Estimated by a model fitted to DFT

| formula | functional | remark | work of separation W_sep [J m⁻²] |
|---|---|---|---|
| cubic SrPd2(110) grown on tetragonal HgCdTe2(100) [zincblende (110)] | ML-estimated r²SCAN+rVV10 | this method failed a lab check: work of separation | 1.69 |
| P4/mmm NbIr(110) on P42/mnm RuO2(110) | ML-estimated r²SCAN+rVV10 | - | 4.08 |
| cubic CdSe(110) grown on cubic perovskite RbGeI3(110) | ML-estimated r²SCAN+rVV10 | - | 0.25 |
| SiO2(101) (P41212) grown on tetragonal Ba2ZrO4(001) | ML-estimated r²SCAN+rVV10 | - | 2.51 |